Surrogate-model predictions

estimated HSE06 predicts that interstitial Co next to interstitial F in HfZrO4 [Pc] (an ordered alloy) has a complex binding energy (energy cost of separating the pair) for (Coᵢ–Fᵢ) (q = +3) from Coᵢ (q = +3) + Fᵢ (q = 0) of 0.57 eV.